None of the values below was calculated or measured; each is a machine-learned estimate of what the named method would yield. Some random noise has been added.

The ML-predicted HSE06 functional places the defect binding energy (pair and separate parts all uncharged, positive means bound) for a defect pair in WS2 (P63/mmc) with Na occupying one W site next to the C_W substitutional defect at 1.40 eV.
Result for an extra Zr atom between lattice sites adjacent to one Co atom in an interstitial position in In0.5Ga0.5As, with In and Ga in alternate (001) planes (the real alloy is mostly random), ML-predicted HSE06 level, pairing energy (isolated neutral defects minus neutral pair, positive if bound): about 1.88 eV.
For a system consisting of a pair of adjacent defects in AlN comprising Ba at a site normally held by Al and Ag on the Al sublattice (remark: all defects neutral), the ML-predicted HSE06 defect-pair binding energy is 0.3 eV.
Property: pair binding energy (energy of the isolated neutral defects minus that of the neutral pair); system: a pair of adjacent defects in zinc-blende InP comprising a single Zn interstitial and As occupying one P site; ML-predicted HSE06 value: 0.7 eV.
The value we adopt for the ML-predicted HSE06 neutral complex binding energy of In substituting for Sn adjacent to interstitial Zn in litharge-type SnO is 1.28 eV.
Next is a single Li interstitial adjacent to N at an interstitial site in monoclinic HfO2, where ML-predicted HSE06 puts the pair binding energy (energy of the isolated neutral defects minus that of the neutral pair) at 3.9 eV.
The pairing energy (isolated neutral defects minus neutral pair, positive if bound) for W substituting for Sr and H occupying one O site in adjacent positions in the SrTiO3 lattice, according to ML-predicted HSE06, is 1.3 eV.
What does ML-predicted HSE06 give for the defect-defect binding energy of the nearest-neighbour configuration of the P-on-O substitution and the N-on-O substitution in cuprite Cu2O (remark: all defects neutral)? -0.37 eV.
The neutral complex binding energy obtained with ML-predicted HSE06 for Cd on the W sublattice as a nearest neighbour of Ni substituting for W in bulk 2H-WSe2 is 1.1 eV.
Question: For a defect pair in GaP with the Ga vacancy next to Cr occupying one Ga site, what is the neutral complex binding energy in ML-predicted HSE06? Answer: 1.0 eV.
Next is wurtzite ZnO with Br on the O sublattice sitting right next to Cl occupying one O site, where ML-predicted HSE06 puts the neutral-pair binding energy at about -0.7 eV.
Applied to the first-neighbour pair formed by an adsorbed Li atom and vanadium occupying one Mo site in monolayer MoS2, ML-predicted HSE06 gives the binding energy (separated minus paired, all defects neutral) as 2.5 eV.
For a system consisting of Ta occupying one Si site as a nearest neighbour of a single Hf vacancy in HfSiO4 (I41/amd), the ML-predicted HSE06 pair binding energy (neutral charge states, negative if unbound) is 6.7 eV.
According to ML-predicted HSE06, the complex binding energy (sum of the two neutral formation energies minus that of the neutral pair) for hexagonal La2O3 with C occupying one O site sitting right next to an extra Co atom between lattice sites equals 4.95 eV.
Evaluating the neutral complex binding energy for substitutional Pt on the Cu site in the first coordination shell of a vacancy left by a missing Cu atom in cuprite Cu2O with ML-predicted HSE06 gives 1.5 eV.
